Estimates for ideal, clean interfaces

Crystal & Theory & Ideal work of separation [J/m²] \\
\hline
film of thallium indium disulfide (0001) on thallium(III) fluoride (101) & surrogate r²SCAN+rVV10 & 0.92 \\